crystal & space group & case & method & remark & result \\
\hline
AgAsSe₃ & P-1, #2 & - & ML-DFT-r2SCAN & - & isotopically pure average lattice thermal conductivity at 300 K (r2SCAN, BTE) 0.4 W/(m K) \\
V₁₂Nb₄ScY₃Se₂₄ & P3m1, #156 & - & ML-DFT-r2SCAN & - & estimated band gap Eg 0.3 eV \\
Li3MgNiO2F3 & I4mm & - & ML-GW (G₀W₀@r²SCAN) & - & estimated band gap Eg 4.8 eV \\
Nb₃Ga₂ in contact with ZnTe(001) & - & - & ML-DFT-r2SCAN & - & areal energy density of the interface 1.1 J/m2 \\
Ir3Ti on amorphous HfSiO4 with 4.5 O/nm² between them & - & - & ML-DFT-r2SCAN & a learned potential made the glass; this method failed a lab check & metal gate effective work function 5.3 eV \\
cubic SrSe(100) with a monoclinic ZnAs₂(100) overlayer & - & - & ML-r²SCAN+rVV10 with HSE06 band edges & - & VBO (ZnAs₂ − SrSe) 1.3 eV \\
CrNaP₂S₇ & C2, #5 & - & ML-DFT-r2SCAN & - & electron effective mass m* 5 m0 \\
hexagonal NbN(10-11)/orthorhombic Rb₂PtS₂(001) & - & - & ML-r²SCAN+rVV10 & this method failed a lab check & ideal work of separation (W_sep) 0.8 J/m2 \\
amorphous Ti58W42 & - & - & ML-DFT-r2SCAN & a learned potential made the glass & E_form 0.2 eV per atom \\
Pt₃Sn(111)/rock salt-structured KBr(110) & - & - & ML-r²SCAN+rVV10 & this method failed a lab check & separation work 0.5 J/m2 \\
RuPtCu₂O₅ & P-3m1, #164 & - & ML-r²SCAN+U & - & formation energy -0.8 eV per atom \\
VCo₂Ge(112) slab & I4/mmm, #139 & - & ML-DFT-r2SCAN & - & surface energy σ 1.8 J/m2 \\
Sc₈Hf₄C₃O₂ & P4/mmm, #123 & - & ML-DFT-r2SCAN & - & shear modulus 86 GPa \\
fcc Pd(100) on a cubic C(111) substrate, coincidence cell 4 & - & - & ML-r²SCAN+rVV10 with HSE06 band edges & this method failed a lab check & Ec − EF at the interface 4.3 eV \\
ZrO₂/Bi interface, with 7 interfacial O atoms per nm² & - & - & ML-DFT-r2SCAN & a learned potential made the glass & work of separation W_sep without relaxation 2.5 J/m2 \\
CuGeSi₃ & I4mm, #107 & - & ML-DFT-r2SCAN & - & shear modulus 47 GPa \\
ZrO₂/crystalline Ta₃MoN₄ interface & - & - & ML-DFT-r2SCAN & a learned potential made the glass; this method failed a lab check & metal gate effective work function 4.4 eV \\
Ni₂TmB₂C(103) slab & I4/mmm, #139 & - & ML-DFT-r2SCAN & - & surface energy σ 1.9 J/m2 \\
Pa₂EuO₆ & Immm, #71 & - & ML-DFT-HSE06 & - & estimated band gap Eg 0.1 eV \\
FrVO2F2 & P21/m & - & ML-DFT-r2SCAN & - & electron effective mass m* 4 m0 \\
PtY₄PTe₂ & R3m, #160 & - & ML-r²SCAN+rVV10 & - & shear modulus 37 GPa \\
Tl7PtIrO8 & F-43m & - & ML-DFT-HSE06 & - & estimated band gap Eg 1.0 eV \\
FeBa₂Se & Cmcm, #63 & - & ML-DFT-HSE06 & - & estimated band gap Eg 0.0 eV \\
Lu2Fe3Si4 & Cmcm & - & ML-DFT-r2SCAN & without LO-TO splitting & highest Γ-point phonon frequency 441 cm-1 \\
tetragonal Bi₂OS₂(001) with a tetragonal AlInAs₂(001) [zincblende (100)] overlayer & - & - & ML-r²SCAN+rVV10 with HSE06 band edges & - & VBO (AlInAs₂ − Bi₂OS₂) 1.0 eV \\
tetragonal SrAu₂O₄(112) with an orthorhombic MoO₃(100) overlayer & - & - & ML-r²SCAN+rVV10 with HSE06 band edges & - & VBO (MoO₃ − SrAu₂O₄) -1.7 eV \\
Fm-3m AgCl(111) on R-3m CdBr2(0001) & - & - & ML-r²SCAN+rVV10 with HSE06 band edges & - & VBO (AgCl − CdBr₂) 2.0 eV \\
monolayer PtS₂ supported on Pt₃Sn(111) & - & - & ML-r²SCAN+rVV10 & - & ideal work of separation (unrelaxed) 1.2 J/m2 \\
CrMgCa₂O₆(010) slab & P2₁/c, #14 & from the bulk band edges & ML-DFT-HSE06 & - & ionization potential 7.5 eV \\
Be2SeTe & I-42d & - & ML-DFT-HSE06 & - & high-frequency dielectric constant ε∞ 6.3 \\
RbCuSe & P63/mmc & F on Se's site & ML-DFT-HSE06 & further charges may be stable & ε(0/-) − Ev 1.1 eV \\
Mg₂Au in contact with ZnO(0001) & - & - & ML-r²SCAN with HSE06 band edges & this method failed a lab check & Ec − EF at the interface -0.5 eV \\